KMnScTe3 (space group Cmcm), scandium vacancy (V(Sc)) diffusion, ion charge: 3, path: the easiest by ML-r²SCAN+rVV10 on a learned potential's paths -> E_mig 1.30 eV
La2SnO5 (space group Pnma), magnesium on the lanthanum site by an ML model of the study of a defect (r²SCAN, against HSE06's band edges, with one trapped carrier's self-interaction removed) (remark: further charges may be stable) -> defect formation energy for a midgap Fermi level, minimized over the allowed atomic chemical potentials 1.72 eV
Sn in Ru at 600 K by ML-r2SCAN meta-GGA -> grain boundary segregation free energy -0.70 eV
Ge0.64La0.36O1.28N0.36 glass by ML-r2SCAN meta-GGA (remark: a learned potential made the glass) -> estimated band gap including tail states 3.07 eV
KCo2Cr3S8 (space group C2/m) by ML-HSE06 hybrid DFT -> estimated energy band gap 1.58 eV
InNb4Te4Se4 (space group R3m) by ML-r²SCAN+rVV10 -> E_f -0.77 eV/atom
Te29Se28As23Ge20 glass by ML-r²SCAN+rVV10 (remark: a learned potential made the glass) -> Young's modulus E 19.1 GPa
KNb4N7 (space group Pnma) by ML-r2SCAN meta-GGA (remark: without LO-TO splitting) -> highest phonon wavenumber at q = 0 (without LO–TO splitting) 977 cm⁻¹
Ca12Zn2Bi2O11 (space group Pna21) by ML-HSE06+SOC -> m_h 0.46 m_0
LaPdCrO6 (space group P-31c) by ML-r2SCAN meta-GGA -> incompressibility 149 GPa
SrCaMg4BiSb3 (space group P21/m), calcium vacancy (V(Ca)) diffusion, ion charge: 1, path: the easiest by ML-r²SCAN+rVV10 on a learned potential's paths -> E_mig 1.53 eV
Cs2Li3GaS4 (space group Ibam), lithium on the gallium site by ML-HSE06 hybrid DFT (remark: further charges may be stable) -> acceptor ionization energy (0/-) 1.05 eV
CrB2 on AlGaN2(0001) by ML-r2SCAN meta-GGA -> interfacial energy σ 1.93 J/m²
Rb8Mn3NiSc4F28 (space group P-1) by ML-r2SCAN meta-GGA -> incompressibility 49.0 GPa
SrY8Gd7Br24 (space group P-1), (10-1) surface by ML-r2SCAN meta-GGA -> surface energy per unit area 0.21 J/m²
LuIrO4 (space group Pnnm) by ML-HSE06 hybrid DFT -> estimated energy band gap 1.21 eV